Machine-learning estimates, not calculations

MnPt (110) on top of TaB₂ (0001) / ML-predicted r²SCAN+rVV10 / work of interfacial separation 4.68 J m-2
Pnnm Pd2B(101) on P42/mnm TaO2(100) / ML-predicted r²SCAN+rVV10 / work of interfacial separation 1.49 J m-2
ferroelectric orthorhombic ZrO₂ (210) on top of Ge₂ON₂ (110) / ML-predicted r²SCAN+rVV10 / work of interfacial separation 2.25 J m-2
F-43m InSb(111)A on Fm-3m Mg2Sn(111) / ML-predicted r²SCAN+rVV10 / work of interfacial separation 0.98 J m-2
MoP (101̄1) on top of AuSn (101̄0) / ML-predicted r²SCAN+rVV10 / work of interfacial separation 2.07 J m-2
VRh₃ (100) on top of ZrNi₃ (101̄0) / ML-predicted r²SCAN+rVV10 / work of interfacial separation 5.14 J m-2
ScAl₃ (100) on top of BaNb₄O₆ (100) / ML-predicted r²SCAN+rVV10 / work of interfacial separation 3.11 J m-2
P-421c Pd4S(100) on P63mc InN(10-10) / ML-predicted r²SCAN+rVV10 (remark: this method failed a lab check: work of separation) / work of interfacial separation 2.38 J m-2
interface between Bi (0001) and ZrO₂ (001) (tetragonal zirconia structure) / ML-predicted r²SCAN+rVV10 (remark: this method failed a lab check: a work of adhesion's change between two substrates) / work of separation (WoS) 0.34 J m-2
PaN (100) on top of Cu (110) / ML-predicted r²SCAN+rVV10 / work of interfacial separation 2.25 J m-2
Ag (111) on top of Sr₃P₄ (010) / ML-predicted r²SCAN+rVV10 (remark: this method failed a lab check: work of separation) / work of interfacial separation 0.99 J m-2
CoAl (100) on top of In (110) / ML-predicted r²SCAN+rVV10 / work of interfacial separation 3.68 J m-2
interface between Ag (001) and Bi₂O₃ (1̄01) (bismite type) / ML-predicted r²SCAN+rVV10 (remark: this method failed a lab check: a work of adhesion's change between two substrates) / work of separation (WoS) 0.8 J m-2
FeRh (111) on top of TaSe₃ (101̄) / ML-predicted r²SCAN+rVV10 / work of interfacial separation 1.77 J m-2
P63/mcm Hf5Ge3(10-11) on P63/mcm Zr5Al3C(10-11) / ML-predicted r²SCAN+rVV10 / work of interfacial separation 4.05 J m-2
NbAs (001) on top of Os (101̄0) / ML-predicted r²SCAN+rVV10 / work of interfacial separation 5.47 J m-2
Fm-3m TiC(100) on Pnma Ru2Si(001) / ML-predicted r²SCAN+rVV10 / work of interfacial separation 2.88 J m-2
Ti₆Ge₅ (010) on top of ScN (100) / ML-predicted r²SCAN+rVV10 (remark: this method failed a lab check: work of separation) / work of interfacial separation 1.45 J m-2
Tm (101̄0) on top of Zr₃GeO₈ (001) / ML-predicted r²SCAN+rVV10 (remark: this method failed a lab check: work of separation) / work of interfacial separation 3.63 J m-2
Cu (111) on top of PbI₂ (0001) / ML-predicted r²SCAN+rVV10 (remark: this method failed a lab check: work of separation) / work of interfacial separation 0.42 J m-2
Pt₂B (0001) on top of TmTl (111) / ML-predicted r²SCAN+rVV10 / work of interfacial separation 3.5 J m-2
Ag₂GeS₃ (110) on top of Sc₂Te₃ (001) / ML-predicted r²SCAN+rVV10 / work of interfacial separation 0.56 J m-2
Pd₇Se₂ (101̄) on top of PbTe (100) / ML-predicted r²SCAN+rVV10 (remark: this method failed a lab check: work of separation) / work of interfacial separation 1.35 J m-2
Hf₂S (101̄0) on top of Ti₃Ge (101) / ML-predicted r²SCAN+rVV10 / work of interfacial separation 3.17 J m-2
CuAl (001) on top of rhombohedral CuAlO₂ (011̄2) / ML-predicted r²SCAN+rVV10 (remark: this method failed a lab check: work of separation) / work of interfacial separation 1.36 J m-2
Ni₃S₂ (101̄1) on top of Cs₂Se₃ (010) / ML-predicted r²SCAN+rVV10 (remark: this method failed a lab check: work of separation) / work of interfacial separation 0.64 J m-2
Ti₃Al (101̄0) on top of RbCaF₃ (100) / ML-predicted r²SCAN+rVV10 (remark: this method failed a lab check: work of separation) / work of interfacial separation 1.36 J m-2
HoTl (110) on top of CdTe (110) / ML-predicted r²SCAN+rVV10 (remark: this method failed a lab check: work of separation) / work of interfacial separation 1.16 J m-2
MnSb (101̄0) on top of GeSe (100) / ML-predicted r²SCAN+rVV10 (remark: this method failed a lab check: work of separation) / work of interfacial separation 0.38 J m-2
Au (111) on top of Pt₂Si (101) / ML-predicted r²SCAN+rVV10 / work of interfacial separation 2.34 J m-2
Pnma SrZrO3(001) on Fm-3m NaCl(100) / ML-predicted r²SCAN+rVV10 / work of interfacial separation 0.5 J m-2
Ca(111) on HfO2(110) (polar orthorhombic hafnia structure) / ML-predicted r²SCAN+rVV10 (remark: this method failed a lab check: a work of adhesion's change between two substrates) / work of separation (WoS) 1.7 J m-2